Surrogate-model predictions

formula & case & method & binding energy of the pair in charge state -3 [eV] \\
\hline
m-HfO2 & Re on the Hf site paired with the O vacancy & ML-estimated HSE06 & 1.67 \\